Estimates, from a fitted model

Columns: ML-estimated average atomic volume [Å³/atom]; ML-estimated bulk modulus K [GPa]
MnH2S2O8: 11.56, 38
Li0.09Na0.66Ba0.25Nb0.6Ti0.4O3: 12.39, 120
ZrC0.296Se0.444O0.14: 16.73, 150
K5Zr2F13 (potassium zirconium fluoride) (C2/m): 15.74, 31
TiAgSN: 15.09, 100
NaPrCl4 (sodium praseodymium chloride): 26.0, 30
RbTcSe4 (rubidium technetium selenide): 29.7, 16
CoBiS3 (cobalt bismuth sulfide): 20.5, 44